Estimates, from a fitted model

Columns: ML-estimated volume per atom [Å³]; ML-estimated highest phonon frequency [cm^-1]; ML-estimated formation enthalpy [eV atom⁻¹]
KCr6Te2 18.72 290 -0.19
Sc6Lu2W3O18 11.66 768 -3.32
triclinic Zr19Ru2O9F10 (space group No. 2) 14.58 545 -2.61
K2BeH4 15.65 1749 -0.35
BaSr2C2O6F2 14.20 1523 -2.90
SrHRh2O3 12.31 1523 -1.46
Cs6Ho21BrS34 27.1 344 -2.27
Sm2CBr2Cl3O4 21.6 1465 -2.26
Na2MoF4 13.68 531 -2.69
Rb3Sr7V4Bi7O29 17.02 878 -2.32
CsRb2FeC6N6 20.4 2134 -0.22
Na2Mo4Pd7Cl4O14 16.11 890 -1.33
TaAs3 18.22 284 -0.42
NbCr2B6 (space group Immm) 8.21 938 -0.54
Mg3Ge2P4 (space group P21/c) 20.8 391 -0.51
Y2Sn5Pd14 17.12 215 -0.72
TiO(BrO3)2 14.32 902 -0.77
Na2MoC3N3O 15.91 2302 -0.42
Cu3AgP4O12 12.51 1217 -1.86
Co0.7Ge0.3Ni8 10.95 295 -0.07
KCdAs 27.7 185 -0.50
ZnSmO2 14.45 582 -2.81
CaSi2Se8H6 21.4 1911 -0.52
Hf2TeH6MoBr3O 18.51 2003 -0.95
Pr4Se3NCl3 24.7 427 -2.30
tetragonal V2S2O3 (space group No. 120) 15.97 857 -1.78
K2ZrHCl7 26.2 916 -1.95
EuAu3F12 15.37 629 -1.84
TlCr 20.0 199 0.21
FeTeF7 14.57 661 -2.24
Eu10B2Cl15 26.8 343 -2.42
SrSb2F12 14.73 697 -2.77